# Estimates from a network trained on simulations for materials that may not exist (not simulated directly)

With ML-r2SCAN+rVV10, we obtain for P-3m1 CaMg2Bi2(0001) on P4/ncc Sr3SiO5(101) (remark: this method failed a lab check) an ideal work of separation (W_sep) of 1.2 J/m2.
Calculations on BL TiCdTeO6 with ML-r2SCAN+rVV10 (remark: this method failed a lab check) yield a work of adhesion (W_ad) of 0.45 J/m2.
Calculations on the (111) surface of Ni15Zn4Ge (P4/mmm) with ML-r2SCAN meta-GGA yield a surface energy per unit area of 2.0 J/m2.
Calculations on Li incorporated on the Zn sublattice in Zn2OS (No. 122) with ML-DD-RSH-CAM (remark: further charges may be stable) yield a (0/-1) defect level above the top of the valence band of 1.0 eV.
Calculations on the GaAs/Al0.6875Ga0.3125As0.8125Sb0.1875 heterojunction on a (110) GaAs substrate with ML-HSE06 with spin–orbit coupling (remark: this method failed a lab check) yield a conduction-band edge of Al0.6875Ga0.3125As0.8125Sb0.1875 above that of GaAs of 0.1 eV.
Calculations on Mg on Cu's site in CuGaTeS (Cc) (in the growth that favours it most) with ML-r2SCAN with HSE06 band edges (remark: further charges may be stable) yield a formation energy for E_F in the middle of the band gap of 0.9 eV.
With ML-r2SCAN with HSE06 band edges, we obtain for Sn on In's site in BiInO3 (Pna21) (in the growth that favours it most) (remark: further charges may be stable) a formation energy for E_F in the middle of the band gap of 0.3 eV.
Calculations on GdIn3S6 (No. 11) with ML-HSE06 hybrid DFT yield an estimated band gap of 2.0 eV.
Calculations on the LaAlO3/AgTaO3 heterojunction on a (001) La0.5Y0.5ScO3 substrate with an ML model of a dielectric-dependent hybrid with spin–orbit coupling (remark: this method failed a lab check) yield a conduction-band edge of AgTaO3 above that of LaAlO3 of -1.5 eV.
Calculations on YCrTe3 (No. 221) with ML-evGW0 yield an estimated band gap of 0.3 eV.
With ML-r2SCAN meta-GGA, we obtain for the Ti–Lu exchange defect in Lu4Sc2Ti6O21 (No. 146) (charge: 0) a formation energy of a pair of neighbouring anti-site defects of 1.1 eV.
With ML-r2SCAN meta-GGA, we obtain for the (131) facet of AlHf5C6 (No. 12) a r²SCAN adsorption energy of H of -1.3 eV.
Calculations on F-43m AlAs(111)A on P63mc AlN(10-10) with ML-r2SCAN+rVV10 with HSE06 band edges yield a valence-band edge of AlAs above that of AlN of 2.3 eV.
With ML-r2SCAN with HSE06 band edges, we obtain for Ni on Li's site in Li7TaO6 (R3) (remark: further charges may be stable) a (0/-1) defect level above the top of the valence band of 4.7 eV.
With ML-r2SCANh, we obtain for Ra3Ir6Se5S10 (P-42m) an estimated band gap of 1.2 eV.
Calculations on a Ba(110) coating on Ti-terminated Ti2GaC(0001) with ML-r2SCAN+rVV10 (remark: this method failed a lab check) yield a separation work of 1.9 J/m2.